Machine-learning estimates, not calculations

With ML-estimated r²SCAN+rVV10, we obtain for ScAl3(110) covered by MgAg(100) a work per unit area to separate the interface into two free surfaces of 2.12 J/m².
Calculations on Hf5Al3N(10-10) covered by Mg(0001) with ML-estimated r²SCAN+rVV10 yield a work per unit area to separate the interface into two free surfaces of 1.97 J/m².
With ML-estimated r²SCAN+rVV10, we obtain for GeS(100) covered by t-HfO2(001) a work per unit area to separate the interface into two free surfaces of 0.37 J/m².
Calculations on Pm-3n Mo3Ge(111) on P63/mmc Tl(10-11) with ML-estimated r²SCAN+rVV10 yield a work per unit area to separate the interface into two free surfaces of 2.15 J/m².
Calculations on R-3c Ni3C(10-14) on Fm-3m Pt(100) with ML-estimated r²SCAN+rVV10 yield a work per unit area to separate the interface into two free surfaces of 4.38 J/m².
With ML-estimated r²SCAN+rVV10, we obtain for P63/mmc Os(10-10) on P63/mmc Hf(10-10) a work per unit area to separate the interface into two free surfaces of 5.88 J/m².
With ML-estimated r²SCAN+rVV10, we obtain for GeSe(001) covered by MnAs(10-10) (remark: this method failed a lab check: work of separation) a work per unit area to separate the interface into two free surfaces of 0.93 J/m².
Calculations on tetragonal MoO2(101) covered by V2C(010) with ML-estimated r²SCAN+rVV10 yield a work per unit area to separate the interface into two free surfaces of 4.31 J/m².
Calculations on Ba2PdF6(100) covered by ZnIn2Te4(100) with ML-estimated r²SCAN+rVV10 yield a work per unit area to separate the interface into two free surfaces of 0.34 J/m².
Calculations on Gd2BiO2(103) covered by CuAu(101) with ML-estimated r²SCAN+rVV10 yield a work per unit area to separate the interface into two free surfaces of 1.41 J/m².
Calculations on MoSi2(101) covered by NbSe2(0001) with ML-estimated r²SCAN+rVV10 yield a work per unit area to separate the interface into two free surfaces of 1.28 J/m².
Calculations on Ir(111) covered by NbB2(0001) with ML-estimated r²SCAN+rVV10 yield a work per unit area to separate the interface into two free surfaces of 6.25 J/m².
Calculations on Ti5Te4(110) covered by WSi2(101) with ML-estimated r²SCAN+rVV10 yield a work per unit area to separate the interface into two free surfaces of 1.2 J/m².
Calculations on KN3(001) covered by BaO2(001) with ML-estimated r²SCAN+rVV10 yield a work per unit area to separate the interface into two free surfaces of 0.37 J/m².
With ML-estimated r²SCAN+rVV10, we obtain for Ba2OTe(001) covered by Gd2Ti2O7(100) a work per unit area to separate the interface into two free surfaces of 0.67 J/m².
Calculations on CuAu(001) covered by ScTe(10-11) with ML-estimated r²SCAN+rVV10 yield a work per unit area to separate the interface into two free surfaces of 2.47 J/m².
Calculations on SiO2(101) (P4_12_12) covered by YZn(100) with ML-estimated r²SCAN+rVV10 (remark: this method failed a lab check: work of separation) yield a work per unit area to separate the interface into two free surfaces of 3.03 J/m².
Calculations on P4/mmm NbRu(111) on R-3m RbTbS2(10-14) with ML-estimated r²SCAN+rVV10 (remark: this method failed a lab check: work of separation) yield a work per unit area to separate the interface into two free surfaces of 1.86 J/m².
With ML-estimated r²SCAN+rVV10, we obtain for RbTmS2(0001) covered by Lu(10-10) (remark: this method failed a lab check: work of separation) a work per unit area to separate the interface into two free surfaces of 0.23 J/m².
With ML-estimated r²SCAN+rVV10, we obtain for TaS2(0001) covered by NbIr(110) a work per unit area to separate the interface into two free surfaces of 2.64 J/m².
Calculations on F-43m CdSe(110) on C2221 Y3TaO7(100) with ML-estimated r²SCAN+rVV10 yield a work per unit area to separate the interface into two free surfaces of 0.81 J/m².
Calculations on Nb(110) on Ti-ended Ti3SiC2(0001) (312 MAX structure) with ML-estimated r²SCAN+rVV10 (remark: this method has passed no lab check, and failed one on pairs that react) yield a reversible work per unit area to separate the interface into two free surfaces of 4.44 J/m².
Calculations on Fm-3m Th(111) on C2/m TaSb2(10-1) with ML-estimated r²SCAN+rVV10 yield a work per unit area to separate the interface into two free surfaces of 2.09 J/m².
Calculations on PdSi(101) covered by ZrGe(010) with ML-estimated r²SCAN+rVV10 yield a work per unit area to separate the interface into two free surfaces of 2.4 J/m².